Surrogate-model predictions

Q: What does estimated r2SCAN+rVV10 give for InTaO4(010) on top of AlInN2(010) [wurtzite (10-10)]?
A: The interfacial work of separation is 2.4 J m⁻².

Task: estimate the estimated r2SCAN+rVV10 result for Ni(110) on top of Cu2GeTe3(010).
Answer: interfacial work of separation 2.4 J m⁻²

Q: What does estimated r2SCAN+rVV10 give for the interface between K(110) and MoB2(10−14) (remark: this method has passed no lab check, and failed one on pairs that react)?
A: The interfacial work of separation is 1.3 J m⁻².

Task: estimate the estimated r2SCAN+rVV10 result for Pnma CuSbS2(001) on Pm-3m BaZrO3(100).
Answer: interfacial work of separation 0.7 J m⁻²

Task: estimate the estimated r2SCAN+rVV10 result for Im-3m Mo(100) on P42/mnm RuO2(110).
Answer: interfacial work of separation 5 J m⁻²

Q: What does estimated r2SCAN+rVV10 give for KBr(110) on top of CaIr2P2(10-10)?
A: The interfacial work of separation is 0.6 J m⁻².

Q: What does estimated r2SCAN+rVV10 give for Pm-3m ScAl3(100) on P63/mmc Ru2B3(10-12)?
A: The interfacial work of separation is 4 J m⁻².

Q: What does estimated r2SCAN+rVV10 give for PtGe2(010) on top of Si(100) (remark: this method failed a lab check: work of separation)?
A: The interfacial work of separation is 2.1 J m⁻².

Q: What does estimated r2SCAN+rVV10 give for NdHg(110) on top of NbRu(111)?
A: The interfacial work of separation is 3.3 J m⁻².

Q: What does estimated r2SCAN+rVV10 give for RuAs2(101) on top of Si(100)?
A: The interfacial work of separation is 2.3 J m⁻².

Q: What does estimated r2SCAN+rVV10 give for R-3m Y2C(0001) on Pmn21 WTe2(001)?
A: The interfacial work of separation is 2.1 J m⁻².

Q: What does estimated r2SCAN+rVV10 give for LaMg(110) on top of MnPt(110)?
A: The interfacial work of separation is 3 J m⁻².

Q: What does estimated r2SCAN+rVV10 give for the interface between Zr(0001) and CaMoO4(112) (remark: this method failed a lab check: a work of adhesion's change between two substrates)?
A: The interfacial work of separation is 2.7 J m⁻².

Q: What does estimated r2SCAN+rVV10 give for Fm-3m CaTe(100) on C2/c BiVO4(010)?
A: The interfacial work of separation is 0.6 J m⁻².

Q: What does estimated r2SCAN+rVV10 give for Cr(110) on top of MgO(100) (remark: this method failed a lab check: work of separation)?
A: The interfacial work of separation is 0.9 J m⁻².

Q: What does estimated r2SCAN+rVV10 give for Ti(0001) on top of Pt(111)?
A: The interfacial work of separation is 6.4 J m⁻².

Task: estimate the estimated r2SCAN+rVV10 result for cubic SrZrO3(110) on top of InN(11-20).
Answer: interfacial work of separation 1.5 J m⁻²

Q: What does estimated r2SCAN+rVV10 give for Cr(111) on top of PdTe2(0001)?
A: The interfacial work of separation is 2.9 J m⁻².

Task: estimate the estimated r2SCAN+rVV10 result for PtSn(10-10) on top of CaMg2Bi2(0001) (remark: this method failed a lab check: work of separation).
Answer: interfacial work of separation 1.5 J m⁻²

Task: estimate the estimated r2SCAN+rVV10 result for La10Si8O3(10-10) on top of TmTl(111).
Answer: interfacial work of separation 1.9 J m⁻²

Q: What does estimated r2SCAN+rVV10 give for NaLuS2(0001) on top of GeSb2Te4(0001)?
A: The interfacial work of separation is 0.4 J m⁻².

Task: estimate the estimated r2SCAN+rVV10 result for Ta2Ni(110) on top of YMg(110).
Answer: interfacial work of separation 3.2 J m⁻²

Task: estimate the estimated r2SCAN+rVV10 result for Ni3S2(10-11) on top of PaAs2(001).
Answer: interfacial work of separation 1.9 J m⁻²

Task: estimate the estimated r2SCAN+rVV10 result for Pnma Pt2Ge3(100) on P4/nmm LaOF(101) (remark: this method failed a lab check: work of separation).
Answer: interfacial work of separation 0.8 J m⁻²

Q: What does estimated r2SCAN+rVV10 give for TaO2(110) on top of Hf(0001)?
A: The interfacial work of separation is 3.6 J m⁻².

Q: What does estimated r2SCAN+rVV10 give for MgH2(100) on top of SrH2(100)?
A: The interfacial work of separation is 0.7 J m⁻².

Task: estimate the estimated r2SCAN+rVV10 result for Th(100) on top of BaSnO3(100) (remark: this method failed a lab check: work of separation).
Answer: interfacial work of separation 3.1 J m⁻²

Task: estimate the estimated r2SCAN+rVV10 result for P42/mnm RuO2(101) on Cmcm Pd3Te2(021).
Answer: interfacial work of separation 1.2 J m⁻²

Q: What does estimated r2SCAN+rVV10 give for Sn(100) on top of RuB2(110)?
A: The interfacial work of separation is 1.7 J m⁻².

Q: What does estimated r2SCAN+rVV10 give for Ir(110) on top of RbLaSe2(10-14) (remark: this method failed a lab check: work of separation)?
A: The interfacial work of separation is 1.6 J m⁻².

Task: estimate the estimated r2SCAN+rVV10 result for Os(0001) on Ti-ended Ti5Si3(10−11) (Mn5Si3 structure) (remark: this method has passed no lab check, and failed one on pairs that react).
Answer: interfacial work of separation 4.7 J m⁻²

Task: estimate the estimated r2SCAN+rVV10 result for Cu(110) on top of CdZnTe2(112) [zincblende (110)] (remark: this method failed a lab check: work of separation).
Answer: interfacial work of separation 1.5 J m⁻²